Estimates from a network trained on simulations for possibly hypothetical materials (not simulated directly)

formula & space group & method & result \\
\hline
In$_2$ZnSe$_2$S$_2$ & P$\bar{4}$2m, tetragonal & ML-r²SCAN & ε$_∞$ (r2SCAN) 6.3 \\
Bi$_2$Ba$_2$O$_2$S$_3$ & C2/m, monoclinic & ML-r²SCAN & high-frequency dielectric constant 7.0 \\
Sr2ZnAs2 & I4/mmm & ML-HSE06, on the structure from B3LYP & ε$_∞$ (HSE06) 8 \\
AsSeF & P2$_1$/m, monoclinic & ML-HSE06 & high-frequency dielectric constant 5.2 \\
Nb2O2(C2O5)(CO3)2 & P1 & ML-HSE06 & high-frequency dielectric constant 3.2 \\
C$_{18}$H$_{14}$O$_2$ & P6$_3$cm, hexagonal & ML-PBEsol+U & high-frequency dielectric constant 3.2 \\
BeCaO$_2$ & I$\bar{4}$2d, tetragonal & ML-r²SCAN & high-frequency dielectric constant 3.3 \\
FePdSO$_7$H$_3$ & Pnma, orthorhombic & ML-HSE06 & high-frequency dielectric constant 3.5 \\
Cu$_2$Na$_2$Si$_4$O$_{11}$ & P$\bar{1}$, triclinic & ML-r2SCAN and HSE06 & high-frequency dielectric constant 2.6 \\
GaKGe$_2$F$_8$ & P$\bar{1}$, triclinic & ML-HSE06 & high-frequency dielectric constant 2.4 \\
Ca2HfZrN4 & C2/c & ML-r²SCAN & high-frequency dielectric constant 8 \\
RbTiF₅ (rubidium titanium fluoride) & Imma & ML-r2SCAN+U and HSE06 & high-frequency dielectric constant 2.1 \\
Ga$_2$Sr$_2$SiO$_7$ & P2$_1$, monoclinic & ML-r²SCAN & high-frequency dielectric constant 3.0 \\
Ag$_2$Ba$_5$F$_{12}$ & C2/m, monoclinic & ML-r²SCAN & high-frequency dielectric constant 2.4 \\
SnTi$_2$HfCa$_2$O$_{10}$ & P$\bar{1}$, triclinic & ML-HSE06 & high-frequency dielectric constant 4.0 \\
AcCeTl$_2$S$_4$ & Cmcm, orthorhombic & ML-r²SCAN & ε$_∞$ (r2SCAN) 6.2 \\